# Output of a DFT surrogate (not first-principles results)

With ML-r2SCAN + SOC, we obtain for ordered Cs0.5K0.5ClO4 in R-3m, No. 166 a conduction spin splitting coefficient α of 0.0000 eV Å.

With ML-r2SCAN + SOC, we obtain for ordered Cs1.5Rb0.5H2AuI in C2, No. 5 a conduction spin splitting coefficient α of 0.1787 eV Å.

With ML-r2SCAN + SOC, we obtain for NpCd3Ge3AuCl18 in R-3m, No. 166 a conduction spin splitting coefficient α of 0.0000 eV Å.

Calculations on SrLiScS3 in P2_1/m, No. 11 with ML-r2SCAN + SOC yield a conduction spin splitting coefficient α of 0.0000 eV Å.